Please note that all values here are machine-learned estimates of the indicated method's results, not actual calculations or measurements. Some random noise has been added.

Next is interstitial Ni with F substituting for Ge as its nearest neighbour in SiGe, ordered as zinc blende (the real alloy is random), where ML-estimated HSE06 puts the neutral-pair binding energy at 2.50 eV.
Entry for an extra Zn atom between lattice sites adjacent to the Ru interstitial in rhombohedral LaAlO3: ML-estimated HSE06 neutral binding energy (referenced to the two isolated neutral defects, positive if pairing is favoured) = about 1.35 eV.
Q: What is the ML-estimated r2SCAN impurity-modified work of separation for the Zn(0001)/ζ-Fe2N-type W2C(101) junction incorporating 5.9e14 H atoms per square centimetre (remark: not checked against measurements)? A: 1.2 J/m2.
Method: ML-estimated HSE06; property: pair binding strength (energy by which the neutral pair lies below its separate neutral constituents); structure: the 1NN complex of Nb substituting for Si with Sb substituting for Si in silicon; value: 1.2 eV.
The ML-estimated r2SCAN data give the relaxed interfacial work of separation for a layer of Zn(0001) on a substrate of YF3(010) (β-YF3 structure) with a sheet density of 1.1e15 Si atoms per cm² sandwiched between them (remark: not checked against measurements) as about 0.14 J/m2.
